A fitted model's guesses for known or invented materials (not calculations):

a-C0.87H0.13 (density 2.298 g/cm³); ML-r2SCAN+rVV10 (remark: a learned potential made the glass); Young's modulus E 287 GPa
amorphous Fe69B27Hf4; ML-DFT (r2SCAN) (remark: a learned potential made the glass; the modulus is about 15% above a fully relaxed glass's); Young's modulus E 189 GPa
amorphous Fe45Ta28Al27 oxide; ML-r2SCAN+rVV10 (remark: a learned potential made the glass); Young's modulus E 104 GPa
amorphous SiO2/Al2O3/In2O3-doped SnO2 (9.8 mol% SiO2, 8.2 mol% Al2O3 and 1.1 mol% In2O3); ML-r2SCAN+rVV10 (remark: a learned potential made the glass); Young's modulus E 126 GPa